Machine-learning estimates, not calculations

Pnma TiSi(110) on Pm-3n Nb3Au(100) by surrogate r2SCAN+rVV10 => interface separation energy 3.77 J m⁻²